Learned estimates of DFT results (not first-principles results):

trigonal B7Dy8InO16Se8 in P3m1
functional: ML-DFT (r2SCAN)
total intensity of the IR-active modes: 25612 km/mol